crystal & functional & electron injection barrier [eV] \\
\hline
Pb (111) deposited on BaO-terminated BaTiO3 (001) & ML-r2SCAN+rVV10 with HSE06 band edges & 1.9 \\
Pt(111) on WO3(001) (monoclinic tungsten trioxide structure) & ML-r2SCAN+rVV10 with HSE06 band edges & 0.4 \\
V (110) deposited on BaO (110) & ML-r2SCAN+rVV10 with HSE06 band edges & -0.2 \\
Pd (001) deposited on zinc blende-structured SiC (110) & ML-r2SCAN+rVV10 with HSE06 band edges & 0.9 \\